{"formula": "BaSn₂F₆", "sg": "P1̄, triclinic", "case": "(2̄21)-oriented surface, from the bulk band edges", "xc": "ML-HSE", "E_vac − E_VBM [eV]": 6.4}
{"formula": "K₇Rb₈Os₇Cl₂F₄₉", "sg": "P4₁, tetragonal", "case": "(103)-oriented surface, from the bulk band edges", "xc": "ML-HSE", "E_vac − E_VBM [eV]": 7.4}